# Output of a DFT surrogate for real and hypothetical materials

With ML-r2SCAN+U, we obtain for the (001) facet of BeV2O4 [P21/c] a surface energy per unit area of 1.69 J m-2.
Calculations on the (111) facet of TaMoOs2 [Fm-3m] with ML-r2SCAN yield a surface energy per unit area of 2.83 J m-2.
Calculations on the (11-20) facet of ZrV(PO4)3 [R3c] with ML-r2SCAN yield a surface energy per unit area of 0.90 J m-2.
With ML-r2SCAN, we obtain for the (11-20) facet of TlGeZrNbO6 [R3m] a surface energy per unit area of 0.72 J m-2.
Calculations on the (101) facet of Zn4Ta3Au [I4/mmm] with ML-r2SCAN yield a surface energy per unit area of 1.87 J m-2.
Calculations on the (132) facet of Na5Nd4Si4O16F [I-4] with ML-r2SCAN+rVV10 yield a surface energy per unit area of 1.25 J m-2.
With ML-r2SCAN, we obtain for the (110) surface of AgGeF5 [C2/c] a surface energy per unit area of 0.25 J m-2.
With ML-r2SCAN, we obtain for the (112) facet of ScAlSi2 [I-4m2] a surface energy per unit area of 1.01 J m-2.